{"compound": "amorphous S33Si35Se32", "method": "ML-r2SCAN+rVV10", "remark": "a learned potential made the glass", "elastic modulus [GPa]": 15}
{"compound": "melt-quenched amorphous zirconium tungsten hafnium aluminum oxide (Zr0.49W0.22Hf0.18Al0.11O2.165)", "method": "ML-r2SCAN+rVV10", "remark": "a learned potential made the glass", "elastic modulus [GPa]": 104}
{"compound": "melt-quenched amorphous W-N-Lu (10 at.% N and 8 at.% Lu, balance W, ρ = 2.456 g/cm³)", "method": "ML-r2SCAN+rVV10", "remark": "a learned potential made the glass", "elastic modulus [GPa]": 243}
{"compound": "melt-quenched amorphous Sn-Mg-Zn-O (cation ratio Sn:Mg:Zn = 88:8:4)", "method": "ML-r2SCAN+rVV10", "remark": "a learned potential made the glass", "elastic modulus [GPa]": 128}
{"compound": "melt-quenched amorphous B:H (26 at.% H, ρ = 1.469 g/cm³)", "method": "ML-r2SCAN+rVV10", "remark": "a learned potential made the glass", "elastic modulus [GPa]": 89}
{"compound": "melt-quenched amorphous tin silicon hafnium indium oxide (Sn0.42Si0.33Hf0.21In0.04O1.98)", "method": "ML-r2SCAN+rVV10", "remark": "a learned potential made the glass", "elastic modulus [GPa]": 101}
{"compound": "melt-quenched amorphous La-Hf-O (cation ratio La:Hf = 76:24)", "method": "ML-r2SCAN+rVV10", "remark": "a learned potential made the glass", "elastic modulus [GPa]": 89}
{"compound": "amorphous As46Ge26Se28", "method": "ML-r2SCAN+rVV10", "remark": "a learned potential made the glass", "elastic modulus [GPa]": 30}
{"compound": "melt-quenched amorphous Sb-S-Na (20 at.% S and 19 at.% Na, balance Sb)", "method": "ML-r2SCAN+rVV10", "remark": "a learned potential made the glass", "elastic modulus [GPa]": 28}
{"compound": "melt-quenched amorphous Sb-Te-Sn (27 at.% Te and 8 at.% Sn, balance Sb)", "method": "ML-r2SCAN+rVV10", "remark": "a learned potential made the glass", "elastic modulus [GPa]": 29}
{"compound": "melt-quenched amorphous ITZO (Sn:In:Zn = 50:37:13)", "method": "ML-r2SCAN+rVV10", "remark": "a learned potential made the glass", "elastic modulus [GPa]": 117}
{"compound": "melt-quenched amorphous ITO (In:Sn = 86:14)", "method": "ML-r2SCAN+rVV10", "remark": "a learned potential made the glass", "elastic modulus [GPa]": 111}